Predictions of a model fitted to DFT (not calculations):

When Sb(0001) on TiSi(110) (FeB structure) is calculated with ML-r2SCAN+rVV10 (remark: this method failed a lab check), the equilibrium wetting angle θeq is 0 °.